iron disilicide in Pnnm, No. 58 | ML-hybrid DFT (HSE06) | electronic dielectric constant: 19
Lu2Al3InB6O18 in P-1 | ML-DFT (r2SCAN) | electronic dielectric constant: 3.2
Mg5 O28 Sr7 Ti8 in P1, No. 1 | ML-DFT (r2SCAN) | electronic dielectric constant: 4.8
HfB6Pb2O13 in P-1 | ML-DFT (r2SCAN) | electronic dielectric constant: 3.4
BaAl2ZrO6 in P-1 | ML-hybrid DFT (HSE06) | electronic dielectric constant: 3.0
K2 S4 Si1 Sn1 in Cm, No. 8 | ML-r2SCANh | electronic dielectric constant: 4.5
Cs5 F2 O4 Ta1 in Amm2, No. 38 | ML-r2SCAN and r2SCAN+rVV10 | electronic dielectric constant: 2.6
Ac1 Ag2 Gd1 Mo2 O10 in P-1, No. 2 | ML-hybrid DFT (HSE06) | electronic dielectric constant: 4.1
Mg1 Ni1 O12 Pd2 Pt4 in Cmce, No. 64 | ML-hybrid DFT (HSE06) | electronic dielectric constant: 7.1
Ge2ZrO6 in P21/c | ML-DFT (r2SCAN) | electronic dielectric constant: 3.5
O8 Se2 Si1 in C2/c, No. 15 | ML-hybrid DFT (HSE06) | electronic dielectric constant: 2.6
Ge1 Se4 Sn4 in I-4, No. 82 | ML-HSEsol | electronic dielectric constant: 15
Ra7 S5 Se4 Sr2 in R-3m, No. 166 | ML-hybrid DFT (HSE06) | electronic dielectric constant: 4.4
Ni2Ga2O5 in P-1 | ML-r2SCAN and HSE06 | electronic dielectric constant: 4.0
NbRhS4 in Pmn21 | ML-DFT (r2SCAN) | electronic dielectric constant: 14
Er2 Pb1 S4 in Pnma, No. 62 | ML-hybrid DFT (HSE06) | electronic dielectric constant: 6.8
F1 K8 O23 Pd1 Ta7 in P4mm, No. 99 | ML-PBEsol+U | electronic dielectric constant: 5.8
Cd1 Sc4 Se7 in C2, No. 5 | ML-HSEsol | electronic dielectric constant: 8.0
Mo2 Ni1 O8 Sr1 in C2/m, No. 12 | ML-hybrid DFT (HSE06) | electronic dielectric constant: 3.3
SrAuF6 in P-1 | ML-DFT (r2SCAN) | electronic dielectric constant: 3.3
K1 Sb1 Sr1 in P-62m, No. 189 | ML-DFT (r2SCAN) | optical dielectric constant calculated with r2SCAN: 6.8
Fe1 Mg2 O8 V2 in Cmce, No. 64 | ML-HSE06, on the structure from r2SCAN+U | electronic dielectric constant: 4.0
LiPO3 in P21/c | ML-DFT (r2SCAN) | electronic dielectric constant: 2.4
O5 Te1 W1 in Cc, No. 9 | ML-DFT (r2SCAN) | electronic dielectric constant: 4.9
Cd8 Hg2 Si1 Te12 in Amm2, No. 38 | ML-DFT (r2SCAN) | optical dielectric constant calculated with r2SCAN: 8
Bi1 Mg1 O5 P1 in P21/c, No. 14 | ML-DFT (r2SCAN) | optical dielectric constant calculated with r2SCAN: 3.5
Ti4V4Re2O25 in P-1 | ML-DFT (r2SCAN) | optical dielectric constant calculated with r2SCAN: 4.6
B1 Ge1 Mn1 O5 in P21/m, No. 11 | ML-hybrid DFT (HSE06) | electronic dielectric constant: 3.8
Cd14 Na1 Se17 Sn1 Tl1 in P-1, No. 2 | ML-DFT (r2SCAN) | optical dielectric constant calculated with r2SCAN: 7.3
Be1 Rb1 Sb1 Te3 in P21/m, No. 11 | ML-hybrid DFT (HSE06) | electronic dielectric constant: 9
La5H12C5O3 in P212121, No. 19 | ML-HSE06, on the structure from r2SCAN | high-frequency dielectric constant (HSE06): 4.5
Cd1 Ho3 In2 Rb3 S8 Se2 in C2/m, No. 12 | ML-DFT (r2SCAN) | optical dielectric constant calculated with r2SCAN: 5.1